Machine-learning estimates, not calculations

Formula; Functional; Remark; Work of separation [J/m²]
Pm-3m AuZn(100)/Fm-3m BaF2(111) junction; ML-r²SCAN+rVV10; this method failed a lab check: work of separation; 0.46
P213 RuSi(110)/F-43m CdS(110) junction; ML-r²SCAN+rVV10; -; 1.38
P-3m1 CaMg2As2(10-11)/P63/mmc BaAgP(0001) junction; ML-r²SCAN+rVV10; -; 0.72
Pm-3m LaMg(100)/I-42d CaGeN2(001) junction; ML-r²SCAN+rVV10; this method failed a lab check: work of separation; 2.99
F-43m InP(111)B/R-3c Fe2O3(0001) junction; ML-r²SCAN+rVV10; -; 1.47
Rh(111) in contact with Na2O(110); ML-r²SCAN+rVV10; this method failed a lab check: a work of adhesion's change between two substrates; 1.42
Pm-3m Cu3Au(100) on Pnma Cd2GeAs4(001); ML-r²SCAN+rVV10; this method failed a lab check: work of separation; 1.8
Im-3m Mo(110)/P4/mmm PdHg(110) junction; ML-r²SCAN+rVV10; -; 3.15
Pm-3m ScRh3(111)/P63/mmc BaNiO3(10-10) junction; ML-r²SCAN+rVV10; this method failed a lab check: work of separation; 1.66
P-6m2 ZrTe(10-10)/Cmc21 BaZnF4(110) junction; ML-r²SCAN+rVV10; this method failed a lab check: work of separation; 0.49
P42/mnm NiF2(100) on Cmmm CdUO4(010); ML-r²SCAN+rVV10; -; 0.83
R-3 BaSnF6(11-20)/P-3m1 HfS2(0001) junction; ML-r²SCAN+rVV10; -; 0.23
Cmcm BaPd(010)/Cmcm YSi(111) junction; ML-r²SCAN+rVV10; -; 0.99
P63/m Nb3S4(10-10) on P6/mmm LaZn5(10-10); ML-r²SCAN+rVV10; -; 1.63
Ir(001) in contact with SrF2(110); ML-r²SCAN+rVV10; this method failed a lab check: a work of adhesion's change between two substrates; 0.58
Pm-3m ScPt3(111)/P63/mmc WSe2(0001) junction; ML-r²SCAN+rVV10; this method failed a lab check: work of separation; 1.16
P63/mmc Ta2AlC(0001)/R-3c TeO3(0001) junction; ML-r²SCAN+rVV10; this method failed a lab check: work of separation; 7.07
Fm-3m Ir2P(100)/Pm-3m LaMg(100) junction; ML-r²SCAN+rVV10; -; 4.43
Pnma Ni3B(010)/P63/mmc Hf2S(0001) junction; ML-r²SCAN+rVV10; -; 5.21
Fm-3m LaMg3(100)/P4/mmm MnIr(112) junction; ML-r²SCAN+rVV10; -; 3.15
R-3m PtCoO2(01-12)/Cmcm CsCuO(110) junction; ML-r²SCAN+rVV10; this method failed a lab check: work of separation; 0.63
Pm-3m NdHg(110) on Im-3m Na(110); ML-r²SCAN+rVV10; -; 0.89
P4/mmm BaNb4O6(001)/Fm-3m Pt(111) junction; ML-r²SCAN+rVV10; -; 2.45
La(001) in contact with WSi2(101); ML-r²SCAN+rVV10; this method has passed no lab check, and failed one on pairs that react; 2.98
I4/mcm CoSn2(110)/Fm-3m ScB12(111) junction; ML-r²SCAN+rVV10; -; 2.94
Pm-3m YbPd(110) on P-3m1 SiTe2(0001); ML-r²SCAN+rVV10; -; 1.82
Fm-3m Cu(111) on F-43m DyNiSb(100); ML-r²SCAN+rVV10; this method failed a lab check: work of separation; 2.33
P63/mcm Ti5Si3(10-10)/Fm-3m MgS(100) junction; ML-r²SCAN+rVV10; this method failed a lab check: work of separation; 1.71
Cmcm NiB(110) on Pnma CoB(210); ML-r²SCAN+rVV10; -; 3.6
Im-3m Nb(110)/Pnma Ca2Ge(001) junction; ML-r²SCAN+rVV10; this method failed a lab check: work of separation; 1.84
Pm-3m HoMg(110) on Fm-3m YP(100); ML-r²SCAN+rVV10; -; 1.49
Fm-3m Ni(111) on P63mc ZnO(0001)A; ML-r²SCAN+rVV10; this method failed a lab check: work of separation; 2.41